A fitted model's guesses for known or invented materials (not first-principles results)

RhZnGa4 (I4/mcm) | ML-r²SCAN | Poisson's ratio: 0.399
rhombohedral BaLa2Zn2In2 (R-3m, #166) | ML-r²SCAN | Poisson's ratio: 0.233
C8H14ClNO (P21) | ML-r²SCAN | Poisson's ratio: 0.310
monoclinic BaMgZn (Cm, #8) | ML-r²SCAN | Poisson's ratio: 0.315
tetragonal BaFeRuB2 (I-4m2, #119) | ML-r²SCAN | Poisson's ratio: 0.269
orthorhombic YF3 (Pnma, #62) | ML-r²SCAN | Poisson's ratio: 0.293
monoclinic Cl2CaF8 (C2/m, #12) | ML-r²SCAN | Poisson's ratio: 0.325
rhombohedral Ba6Li8Hf3Pt3O25 (R-3, #148) | ML-r²SCAN | Poisson's ratio: 0.271
cubic La4AuAl12 (Im-3m, #229) | ML-r²SCAN | Poisson's ratio: 0.204
tetragonal Al2MgSnN (P4/mmm, #123) | ML-r²SCAN | Poisson's ratio: 0.305
orthorhombic Ti5Co7Ni2Pd7 (Fmmm, #69) | ML-r²SCAN | Poisson's ratio: 0.308
tetragonal Be3ZnAg2Te4S2 (P42/m, #84) | ML-r2SCAN+rVV10 | Poisson's ratio: 0.325
orthorhombic La3Mg3Zr6Ga2S4 (C2221, #20) | ML-r²SCAN | Poisson's ratio: 0.260
hexagonal Ti6Zn2N (P-62m, #189) | ML-r²SCAN | Poisson's ratio: 0.270
tetragonal HoMn12 (I-4m2, #119) | ML-r²SCAN | Poisson's ratio: 0.147
rhombohedral RhZr3Th6 (R-3, #148) | ML-r²SCAN | Poisson's ratio: 0.309
Ca2Ce3Zr4 (P63/mmc) | ML-r²SCAN | Poisson's ratio: 0.251
tetragonal Ba7AgGeRh3 (P-4n2, #118) | ML-r2SCAN+rVV10 | Poisson's ratio: 0.343
cubic LaPdAg4 (F-43m, #216) | ML-r²SCAN | Poisson's ratio: 0.375
hexagonal YCd2 (P6/mmm, #191) | ML-r²SCAN | Poisson's ratio: 0.256
cubic RhO (Pm-3m, #221) | ML-r²SCAN | Poisson's ratio: 0.351
tetragonal AgHg2YTe4 (I-42m, #121) | ML-r2SCAN+rVV10 | Poisson's ratio: 0.394
Ge5PTe4 (I4/mmm) | ML-r2SCAN+rVV10 | Poisson's ratio: 0.282
La4Te2SeS (P2/m) | ML-r2SCAN+rVV10 | Poisson's ratio: 0.287